Surrogate-model predictions

formula	theory	remark	work of separation (WoS) [J/m^2]
Fe(110)/Nb3B2(100)	ML-predicted r2SCAN+rVV10	-	5.06
Fm-3m Co2MnSi(111) on Fd-3m LaNi2(111)	ML-predicted r2SCAN+rVV10	-	3.16
TiAl(001)/BaO2(001)	ML-predicted r2SCAN+rVV10	this method failed a lab check: work of separation	6.56
Ta3B2(111)/tetragonal BaTiO3(110)	ML-predicted r2SCAN+rVV10	this method failed a lab check: work of separation	2.08
tetragonal PbTiO3(100)/TiPtGe(110)	ML-predicted r2SCAN+rVV10	-	1.9
YMg(100)/PtCoO2(0001)	ML-predicted r2SCAN+rVV10	-	5.89
RbCl(100)/cubic GaN(100)	ML-predicted r2SCAN+rVV10	-	1.03
Ti8Se3(20-1)/Be(10-11)	ML-predicted r2SCAN+rVV10	-	3.62
LuPd(100)/MnIr(112)	ML-predicted r2SCAN+rVV10	-	3.73
P-1 Nb2Se9(001) on P4/nmm BiOF(001)	ML-predicted r2SCAN+rVV10	-	0.2
CoPt(100)/Sn(101)	ML-predicted r2SCAN+rVV10	-	3.07
Ni3N(0001)/Ba2NF(0001)	ML-predicted r2SCAN+rVV10	this method failed a lab check: work of separation	1.09
Pt2Te3(0001)/Hf2N2S(01-11)	ML-predicted r2SCAN+rVV10	this method failed a lab check: work of separation	0.35
Mo2GaC(0001)/Co2AlSi2(11-20)	ML-predicted r2SCAN+rVV10	-	4.67
AgCoO2(0001)/AlGa3N4(010) [wurtzite (11-20)]	ML-predicted r2SCAN+rVV10	-	1.98
P2O5(100)/KYS2(10-14)	ML-predicted r2SCAN+rVV10	-	0.31